compound & space group & system & theory & result \\
\hline
Y₂Fe₅B₄ & Fmmm & (001) surface & ML-BEEF-vdW, on RPBE's structures & ΔE_ads of H* (DFT, BEEF-vdW) -0.91 eV \\
V₃Zr₃Ge₂ & R32 & (0001) surface & ML-r²SCAN & meta-GGA (r2SCAN) adsorption energy for *H -1.25 eV \\